Task: estimate the ML-r2SCAN+rVV10 result for I41/amd TiO2(101) on R-3 Mo3Te4(01-12) (remark: this method failed a lab check).
Answer: W_sep 0.4 J/m²

Q: What does ML-r2SCAN+rVV10 give for cubic TaC(100) grown on monoclinic Nb2Se3(10-1) (remark: this method failed a lab check)?
A: The W_sep is 0.9 J/m².

Task: estimate the ML-r2SCAN+rVV10 result for half-Heusler YNiSb(110) grown on trigonal Te(10-10) (remark: this method failed a lab check).
Answer: W_sep 1.5 J/m²

Task: estimate the ML-r2SCAN+rVV10 result for monoclinic V2O5(001) grown on wurtzite-derived Zn2PN3(100) (remark: this method failed a lab check).
Answer: W_sep 0.6 J/m²

Task: estimate the ML-r2SCAN+rVV10 result for tetragonal YSi2(001) grown on tetragonal NbP(001) (remark: this method failed a lab check).
Answer: W_sep 3.8 J/m²

Task: estimate the ML-r2SCAN+rVV10 result for P4/nmm NdOBr(001) on C2/m Gd3BiO3(100) (remark: this method failed a lab check).
Answer: W_sep 0.4 J/m²

Q: What does ML-r2SCAN+rVV10 give for tetragonal BaAu2O4(110) grown on cubic Li2Te(111) (remark: this method failed a lab check)?
A: The W_sep is 1.5 J/m².

Q: What does ML-r2SCAN+rVV10 give for delafossite PtCoO2(01-12) grown on hexagonal GaN(10-10) (remark: this method failed a lab check)?
A: The W_sep is 1.7 J/m².

Q: What does ML-r2SCAN+rVV10 give for bcc Cs(100) grown on cubic Si(110), lattice match 2 (remark: this method failed a lab check)?
A: The W_sep is 1.1 J/m².

Q: What does ML-r2SCAN+rVV10 give for α-Ge3N4(10-10) grown on cubic Si(100) (remark: this method failed a lab check)?
A: The W_sep is 2.7 J/m².

Q: What does ML-r2SCAN+rVV10 give for Fm-3m Ir(111) on P63mc GaN(11-20) (remark: this method failed a lab check)?
A: The W_sep is 2.7 J/m².

Q: What does ML-r2SCAN+rVV10 give for monoclinic Bi2O3(010) grown on SiC(110) (F-43m) (remark: this method failed a lab check)?
A: The W_sep is 1.9 J/m².

Task: estimate the ML-r2SCAN+rVV10 result for hexagonal SrCuAs(10-12) grown on rhombohedral RbHoS2(10-14), lattice match 2 (remark: this method failed a lab check).
Answer: W_sep 0.7 J/m²

Task: estimate the ML-r2SCAN+rVV10 result for CaFe2O4-type SrY2O4(001) grown on cuprite Cu2O(111) (remark: this method failed a lab check).
Answer: W_sep 1.4 J/m²

Q: What does ML-r2SCAN+rVV10 give for orthorhombic Sb2Se3(100) grown on tetragonal CuBSe2(110) (remark: this method failed a lab check)?
A: The W_sep is 0.3 J/m².

Q: What does ML-r2SCAN+rVV10 give for C2 Ni5Ge3(100) on Pn-3m Cu2O(110) (remark: this method failed a lab check)?
A: The W_sep is 2.3 J/m².